Machine-learning estimates, not calculations

ML-estimated HSE06 gives barium in place of one gallium atom paired with a Sn_Ga substitution in β-Ga2O3 an energy lowering upon pairing, Ba_Ga(0) + Sn_Ga(+1) → Ba_Ga–Sn_Ga(+1) of 0.11 eV.

ML-predicted HSE06 gives a nearest-neighbor pair of Si replacing an O atom and La substituting for Al in α-Al2O3 [R-3c] a fixed-charge binding energy for La_Al(0) + Si_O(0) → La_Al–Si_O(0) of 0.99 eV.

ML-HSE06 predicts that substitutional Be on the Si site and an interstitial Cu atom side by side in α-quartz SiO2 has an energy released by the reaction Be_Si(-2) + Cu_i(+1) → Be_Si–Cu_i(-1) of 3.26 eV.

surrogate DFT-HSE06 predicts that interstitial vanadium complexed with substitutional As in diamond (C) has a binding energy (neutral pair from neutral constituents, positive if bound) of 3.29 eV.

ML-HSE06 predicts that Hf on the Al sublattice directly beside P occupying one N site in wurtzite AlN [P63mc] has a binding energy (positive if they attract) (Hf_Al(-1) + P_N(0) → Hf_Al–P_N(-1)) of 0.55 eV.

surrogate HSE06 gives a complex of an Ag substitutional on Hf and vanadium at an interstitial site in hafnium oxide (HfO2) [Pca2_1] a binding energy (positive if they attract) (Ag_Hf(-2) + vanadium_i(+3) → Ag_Hf–vanadium_i(+1)) of 2.11 eV.

ML-HSE06 predicts that the nearest-neighbour configuration of the Au-on-C substitution and Cl at a site normally held by C in 4H-SiC has a defect-pair binding energy for Au_C(-1) + Cl_C(+1) → Au_C–Cl_C(0) of 2.65 eV.

surrogate HSE06 predicts that a complex of the Ge-on-Zr substitution and a single Y atom replacing Zr at nearest-neighbour separation in Hf0.5Zr0.5O2 in hafnia's polar orthorhombic form, with Hf and Zr in alternate (001) planes has a binding energy, neutral complex from neutral partners of 0.48 eV.